Learned estimates of DFT results for real and hypothetical materials (not first-principles results):

With ML-r2SCAN+rVV10, we obtain for the zinc(0001)–hafnium germanate (112) (scheelite structure) interface (remark: this method failed a lab check) a work of separation of 1.16 J/m². With ML-r2SCAN+rVV10, we obtain for the titanium aluminide (101)–tantalum pentoxide (111) (B-type pentoxide structure) interface (remark: this method failed a lab check) a work of separation of 1.83 J/m². Calculations on Os(0001) on Si2N2O(110) (sinoite structure) with ML-r2SCAN+rVV10 (remark: this method failed a lab check) yield a work of separation of 2.12 J/m². With ML-r2SCAN+rVV10, we obtain for the strontium(111)–lanthanum scandate (001) (orthorhombic perovskite structure) interface (remark: this method failed a lab check) a work of separation of 0.95 J/m².